amorphous 53.8Bi2O3·46.2BaO was studied in ML-r²SCAN with HSE06's shift (remark: a learned potential made the glass; this method failed a lab check), where its predicted Tauc gap equals 3.02 eV.
Within ML-r²SCAN+rVV10 with HSE06 band edges, monolayer MoTe2 on Mo(110) (remark: this method failed a lab check) is found to have an electron Schottky barrier of 0.65 eV.
Within ML-DFT (r2SCAN), Ac2Be2O5 (space group C2/c) is found to have a high-frequency dielectric constant ε∞ of 4.08.
a TiTaNbCoAs2(20-1) slab (space group P21/m) was studied in ML-DFT (r2SCAN), where its specific surface energy equals 1.96 J m⁻².
Within ML-DFT (r2SCAN), Pb3TiO5 (space group Pmm2) is found to have a r2SCAN-BTE orientationally averaged lattice thermal conductivity at 300 K in the isotopically pure limit of 2.09 W m-1 K-1.
Within ML-r²SCAN+rVV10, Na5Dy6In5Sb4Se20 (space group R-3m) is found to have an E_form of -1.30 eV per atom.
Within an ML model of a dielectric-dependent hybrid + spin-orbit coupling, the junction between CaxPb1−xHfO3 (x = 0.5) and KTaO3, (001) orientation, at the in-plane lattice constant of SrTiO3 (remark: this method failed a lab check) is found to have an Ev(Ca0.5Pb0.5HfO3) - Ev(KTaO3) of 1.34 eV.
The (103) surface of Ca4SiAs (space group I4mm) was studied in ML-r²SCAN+rVV10, where its electron work function equals 2.61 eV.
Within ML-hybrid DFT (HSE06), amorphous Ga26Si9Sb26Te21Se18 (remark: a learned potential made the glass) is found to have a predicted electronic gap not counting tail states of 1.64 eV.
Within ML-DFT (r2SCAN), CaWZn (space group P-6m2) is found to have an E_form of 0.14 eV per atom.
Within ML-DFT (r2SCAN), YSiBO5 (space group C2/c) is found to have an E_form of -3.20 eV per atom.
the junction between Si1−xGex (x = 0.5625) and Si1−xGex (x = 0.1875), (001) orientation, at the in-plane lattice constant of In0.25Al0.75P was studied in ML-HSE06 + spin-orbit coupling (remark: this method failed a lab check), where its Ev(Si0.4375Ge0.5625) - Ev(Si0.8125Ge0.1875) equals 0.26 eV.
FrGeF5 (space group Imma) was studied in ML-hybrid DFT (HSE06), where its high-frequency dielectric constant ε∞ equals 2.02.
the junction between GaAs1−xPx (x = 0.0625) and Al0.875Ga0.125As0.6875Sb0.3125, (001) orientation, at the in-plane lattice constant of InP was studied in ML-HSE06 + spin-orbit coupling (remark: this method failed a lab check), where its Ev(GaAs0.9375P0.0625) - Ev(Al0.875Ga0.125As0.6875Sb0.3125) equals 0.25 eV.
SrY3HfN5 (space group R3m) was studied in ML-DFT (r2SCAN), where its hole mass equals 0.69 m_0.
Within ML-hybrid DFT (HSE06), the selenium vacancy (VSe) in CdBeSe2 (space group P41212) (remark: further charges may be stable) is found to have a transition level ε(1-/0) measured from the VBM of 2.62 eV.
AuRh(SO4)2 (space group C2/m) was studied in ML-G0W0 with spin-orbit coupling, where its predicted band gap equals 3.35 eV.
Within ML-r²SCAN+U and HSE06, CoP4O12 (space group Cc) is found to have a high-frequency dielectric constant ε∞ of 3.37.
the junction between InxAl1−xAs (x = 0.4375) and In0.5Ga0.5As0.875P0.125, (001) orientation, at the in-plane lattice constant of InP was studied in ML-HSE06 + spin-orbit coupling (remark: this method failed a lab check), where its Ec(In0.5Ga0.5As0.875P0.125) - Ec(In0.4375Al0.5625As) equals -0.53 eV.
Within ML-DFT (r2SCAN), a pair of Mg_Zr and Zr_Mg antisite defects in Hf7Mg4Zr7O32 (space group P21/c) (charge: 0) is found to have a ΔE for site exchange of a nearby atom pair of 0.68 eV.
LaInO3(001) (orthorhombic perovskite type) covered by Al3Sc(111) was studied in ML-r²SCAN+rVV10 (remark: this method failed a lab check), where its work of separation equals 2.03 J m⁻².
Ta2Cu3Fe (space group R-3m) was studied in ML-DFT (r2SCAN), where its G equals 92 GPa.
Within ML-DFT (r2SCAN), a C13H13AgN4O3S(010) slab (space group P-1) (from the bulk band edges) is found to have an IP of 5.25 eV.
A (111)-oriented surface of dinickel silicide (Ni2Si) (space group Fm-3m) was studied in ML-DFT (r2SCAN), where its specific surface energy equals 1.75 J m⁻².